Estimated by a model fitted to DFT

| compound | case | theory | result |
|---|---|---|---|
| monoclinic HfO2 | complex of Al on the Hf site and the Fe interstitial | ML-estimated HSE06 | pair binding energy for Al_Hf^{1-} + Fe_i^{3+} -> (Al_Hf-Fe_i)^{2+} (positive = bound) 1.91 eV |
| GaN | complex of the F interstitial and the Ni interstitial | surrogate HSE06 | pair binding energy for neutral defects (positive = bound) 2.12 eV |